Machine-learning estimates, not calculations

## orthorhombic SrH2(001) covered by monoclinic Ga2O3(100)
ML-r2SCAN+rVV10 results
work of separation W_sep: 0.94 J/m^2

## fcc Ag(100) covered by fcc Al(100)
ML-r2SCAN+rVV10 results
work of separation W_sep: 2.29 J/m^2

## trigonal CaMg2As2(0001) covered by trigonal V6C5(0001)
ML-r2SCAN+rVV10 results
remark: this method failed a lab check: work of separation
work of separation W_sep: 1.64 J/m^2

## C-terminated W2C(110) with a Ta(110) overlayer
ML-r2SCAN+rVV10 results
remark: this method has passed no lab check, and failed one on pairs that react
work of separation W_sep: 4.69 J/m^2

## Y(0001) on Li2SiO3(100) (lithium metasilicate structure)
ML-r2SCAN+rVV10 results
remark: this method failed a lab check: a work of adhesion's change between two substrates
work of separation W_sep: 0.73 J/m^2

## monoclinic TaSe3(10-1) covered by cubic Ir(111)
ML-r2SCAN+rVV10 results
work of separation W_sep: 1.01 J/m^2

## hexagonal Ti2GaC(0001) covered by cubic ZrMo2(111)
ML-r2SCAN+rVV10 results
work of separation W_sep: 5.4 J/m^2

## AlN(11−20) with a Cu(111) overlayer
ML-r2SCAN+rVV10 results
remark: this method failed its lab check
work of separation W_sep: 1.8 J/m^2

## Pnma LaRhO3(100) on R3c BiFeO3(11-20)
ML-r2SCAN+rVV10 results
work of separation W_sep: 3.08 J/m^2

## cubic Ge(111) covered by trigonal InSiTe3(0001)
ML-r2SCAN+rVV10 results
work of separation W_sep: 0.66 J/m^2

## NaCl(110) with a NiAl(110) overlayer
ML-r2SCAN+rVV10 results
remark: this method failed a lab check: a work of adhesion's change between two substrates
work of separation W_sep: 0.4 J/m^2

## TiSi2(021) [Cmcm] covered by cubic LaRu2(110)
ML-r2SCAN+rVV10 results
work of separation W_sep: 4.13 J/m^2

## hexagonal YB2(10-11) covered by cubic LaTe(100)
ML-r2SCAN+rVV10 results
work of separation W_sep: 1.2 J/m^2

## monoclinic LaNbO4(22-1) covered by tetragonal MoO2(100)
ML-r2SCAN+rVV10 results
remark: this method failed a lab check: work of separation
work of separation W_sep: 1.4 J/m^2

## cubic Cs2TeBr6(111) covered by monoclinic Pd7Se2(001)
ML-r2SCAN+rVV10 results
remark: this method failed a lab check: work of separation
work of separation W_sep: 0.51 J/m^2

## C-terminated W2C(110) with a Ga(010) overlayer
ML-r2SCAN+rVV10 results
remark: this method has passed no lab check, and failed one on pairs that react
work of separation W_sep: 2.24 J/m^2